# Learned estimates of DFT results

## cubic YPd$_3$(100) covered by hexagonal Nb$_3$Se$_4$(10-10)
ML-r2SCAN+rVV10 results
remark: this method failed a lab check
interfacial work of separation: 2.03 J/m2

## Nd3AgSnS7 (P63, No. 173)
ML-DFT (r2SCAN) results
remark: without LO-TO splitting
maximum zone-center phonon frequency (no LO-TO splitting): 387 cm-1

## Pd(001) bonded to LaOCl(001) (matlockite structure)
ML-r2SCAN+rVV10 with HSE06 band edges results
E$_c$ − E$_F$ at the interface: 2.13 eV

## BaPd (P6$_3$/mmc)
ML-DFT (r2SCAN) results
room-temperature resistivity: 32.6 μΩ·cm

## Zr5Fe2Ge3Ir3C2 (P4/mmm), Ir migration by the vacancy mechanism, path: the easiest
ML-r2SCAN on a learned potential's paths results
E$_{mig}$: 2.46 eV

## amorphous Ta66Si34 oxide
ML-r2SCAN+rVV10 results
remark: a learned potential made the glass
Young's modulus: 79 GPa

## Sc$_2$SnN (P-3m1), N diffusing interstitially, path: the easiest
ML-r2SCAN on a learned potential's paths results
E$_{mig}$: 1.12 eV

## (110)-oriented GaTi$_8$P$_4$ surface (I4/m)
ML-DFT (r2SCAN) results
WF: 3.68 eV

## TiIrAl$_2$ (F-43m)
ML-DFT (r2SCAN) results
bulk modulus B: 177 GPa

## Er2Ru2Sn (C2/c)
ML-DFT (r2SCAN) results
bulk modulus B: 113 GPa

## Rh(001) bonded to TiB(101) (FeB structure)
ML-r2SCAN+rVV10 results
remark: this method failed a lab check
interfacial work of separation: 5.30 J/m2

## La$_2$Y$_3$LuAl$_6$O$_{18}$ (R32)
ML-DFT (r2SCAN) results
hole effective mass m$_p$*: 2.54 m₀

## (101)-oriented CaCuCrSe$_3$ surface (P2$_1$/m), from the bulk band edges
ML-r2SCAN+rVV10 results
IP: 5.02 eV

## glassy P$_{0.8}$In$_{0.2}$O$_{2.3}$
ML-r2SCAN+rVV10 results
remark: a learned potential made the glass
density: 3.15 g/cm3

## glassy silicon yttrium oxynitride (Y/(Si+Y) = 0.04, N/(N+O) = 0.15)
an ML model of a learned potential results
density: 2.47 g/cm3

## GaSb/InAs$_{1-x}$Sb$_x$ (x = 0.25) heterojunction, strained to In$_{0.75}$Al$_{0.25}$As (001)
ML-HSE06 with spin–orbit coupling results
remark: this method failed a lab check
valence band offset of GaSb with respect to InAs$_{0.75}$Sb$_{0.25}$: 0.32 eV